1. Sr3Be2HgGeSe7 (Pmn21): ML-HSE06 estimated smallest same-k valence-to-conduction gap with SOC 2.07 eV
2. Sn₄BiI₅ (tin bismuth iodide) (C2/m): ML-r2SCAN+rVV10 estimated smallest same-k valence-to-conduction gap with SOC 0.47 eV
3. Cs2MgZn2Se4 (C2/m): ML-HSE06 estimated smallest same-k valence-to-conduction gap with SOC 2.81 eV
4. NaTlSeO₄ (P6₃): ML-r²SCAN estimated smallest same-k valence-to-conduction gap with SOC 4.35 eV
5. MgGeSeO₆ (P-31c): ML-HSE06 estimated smallest same-k valence-to-conduction gap with SOC 4.71 eV
6. MgPdTeO₆ (P4₂22): ML-GW (G0W0 from r2SCAN) estimated smallest same-k valence-to-conduction gap with SOC 3.18 eV
7. Mo₃WSO₃F₁₆ (C2/m): ML-r2SCAN+rVV10 estimated smallest same-k valence-to-conduction gap with SOC 3.08 eV
8. MgZnGe2As4 (I-4): ML-r2SCAN+rVV10 estimated smallest same-k valence-to-conduction gap with SOC 0.79 eV
9. ordered ZnSe₀.₅S₀.₅ (P-4m2): ML-HSE06 estimated smallest same-k valence-to-conduction gap with SOC 2.61 eV
10. BaSb2O(BO3)2 (Cmcm): ML-r²SCAN estimated smallest same-k valence-to-conduction gap with SOC 3.51 eV
11. ZnSn(SO₄)₃ (R3c): ML-r²SCAN estimated smallest same-k valence-to-conduction gap with SOC 3.39 eV
12. Cs2KTlF6 (Fm-3m): ML-HSE06 estimated smallest same-k valence-to-conduction gap with SOC 6.11 eV
13. C₁₃H₁₆O₄S (P2₁): ML-r²SCAN estimated smallest same-k valence-to-conduction gap with SOC 3.98 eV
14. Ag₂MnP₂S₆ (C2/c): ML-r2SCAN+rVV10 estimated smallest same-k valence-to-conduction gap with SOC 2.08 eV
15. GeTe2Se4 (R-3m): ML-r2SCAN+rVV10 estimated smallest same-k valence-to-conduction gap with SOC 0.41 eV
16. Ca₃Al₈ZrO₁₆ (calcium aluminum zirconium oxide) (P-1): ML-HSE06 estimated smallest same-k valence-to-conduction gap with SOC 1.58 eV
17. Nb₂Ni₂Ge₃F₂₂ (R-3m): ML-r2SCAN+rVV10 estimated smallest same-k valence-to-conduction gap with SOC 2.06 eV
18. ordered K₀.₅Na₀.₅CuI₂ (I222): ML-r2SCAN+rVV10 estimated smallest same-k valence-to-conduction gap with SOC 2.74 eV
19. BaAg₂SnSe₃O (P1): ML-HSE06 estimated smallest same-k valence-to-conduction gap with SOC 1.34 eV
20. ordered AgGe₀.₅Si₀.₅S₂ (Fmm2): ML-r2SCAN+rVV10 estimated smallest same-k valence-to-conduction gap with SOC 1.81 eV
21. Ba₃Sr₃SnHgTe₈ (C2/m): ML-r2SCAN+rVV10 estimated smallest same-k valence-to-conduction gap with SOC 1.75 eV
22. Gd₃FeIr₂O₉ (gadolinium iron iridium oxide) (P1): ML-r²SCAN estimated smallest same-k valence-to-conduction gap with SOC 0.76 eV
23. NbI3 (C2/m): ML-r2SCAN+rVV10 estimated smallest same-k valence-to-conduction gap with SOC 0.55 eV
24. Ba₃Ge₂P₄ (Pmna): ML-r2SCAN+rVV10 estimated smallest same-k valence-to-conduction gap with SOC 0.82 eV